Surrogate-model predictions for possibly hypothetical materials (not first-principles results)

Within ML-r2SCAN+rVV10 with HSE06 band edges, the BaTe(100) [Fm-3m]/MgH2(100) [P4_2/mnm] heterojunction, fit 3 is found to have a conduction band discontinuity ΔEc (positive if higher in the film) of -0.93 eV.
Within ML-r2SCAN+rVV10 with HSE06 band edges, the LaInO3(001) [Pnma]/MoS2(0001) [P6_3/mmc] heterojunction is found to have a conduction band discontinuity ΔEc (positive if higher in the film) of 2.16 eV.
Within ML-r2SCAN+rVV10 with HSE06 band edges, the PtP2(100) [Pa-3]/LaN(100) [Fm-3m] heterojunction is found to have a conduction band discontinuity ΔEc (positive if higher in the film) of 1.54 eV.
Within ML-r2SCAN+rVV10 with HSE06 band edges, the Rb3AuO(110) [Pm-3m]/RbF(100) [Fm-3m] heterojunction is found to have a conduction band discontinuity ΔEc (positive if higher in the film) of -1.99 eV.
Within ML-r2SCAN+rVV10 with HSE06 band edges, P21/c NdCuS2(001) on R3c BaB2O4(11-20) (remark: 4f levels left out) is found to have a conduction band discontinuity ΔEc (positive if higher in the film) of -1.61 eV.
Within ML-r2SCAN+rVV10 with HSE06 band edges, the CuAlTe2(001) [I-42d]/LaAlO3(100) [Pm-3m] heterojunction is found to have a conduction band discontinuity ΔEc (positive if higher in the film) of -1.46 eV.
Within ML-r2SCAN+rVV10 with HSE06 band edges, the InN(10-10) [P6_3mc]/Si3N4(10-10) [P6_3/m] heterojunction is found to have a conduction band discontinuity ΔEc (positive if higher in the film) of -4.75 eV.
Within ML-r2SCAN+rVV10 with HSE06 band edges, the SiO2(100) [P4_12_12]/Sc4C3(110) [I-43d] heterojunction, fit 2 is found to have a conduction band discontinuity ΔEc (positive if higher in the film) of 1.51 eV.